Estimates, from a fitted model

For each compound: ML-estimated enthalpy of formation from the elements [eV/atom]; ML-estimated melting temperature [kelvins]; ML-estimated Debye characteristic temperature [K]; ML-estimated bulk modulus B [gigapascals]
K2TlO -0.9, 869, 169, 21.7
Rb2NaCeCl6 -2.4, 982, 194, 20.4
Ca5Fe16O29 -2.0, 1715, 542, 172
EuMn3Br9 -1.4, 814, 142, 18.6
LaInSe2 -1.5, 1362, 198, 44.1
Li16.17Si4Ni0.25 (Cmcm, #63) -0.23, 946, 499, 29.1
BFeO4Zn -2.1, 1479, 595, 175
ZnPd3 -0.36, 1489, 285, 166
GeP2 -0.11, 990, 346, 41.5
Ba2O2NI -2.1, 1272, 179, 37.2
BaMnN3 -0.51, 1256, 336, 77
Na3AuSe2 -1.0, 985, 177, 24.2
Mg11SbN9 -0.8, 1696, 621, 110
Y5Fe2 -0.04, 1148, 235, 50
Yb2Cl -1.4, 1238, 172, 29.5
KSe -1.1, 876, 188, 18.3
Ta0.98Nb0.02N0.81O0.13 -1.2, 2674, 392, 305
Ta3Al -0.16, 2296, 240, 202
YGe3 -0.53, 1240, 326, 78
Ho2W5O13 (P-1, #2) -2.6, 2087, 405, 175
CdI3 -0.58, 635, 112, 14.5
Na3PO4 -2.5, 1372, 481, 55
SrCS3 -1.1, 966, 264, 33.3
Mg(GaH4)2 (P-3m1, #164) 0.00, 336, 275, 11.7
TeBr -0.25, 477, 136, 15.7
SiPd7 -0.30, 1524, 276, 187
MgSF6 -2.4, 484, 304, 17.2
Be0.07Zn0.93O -1.9, 1958, 444, 145
Sb3O4 -1.5, 944, 264, 27.2
Mn4Te3O14 -1.6, 1457, 479, 146
Eu0.94Ca0.06O -3.2, 2290, 348, 106
Ca7BeCu4 -0.08, 808, 256, 32.1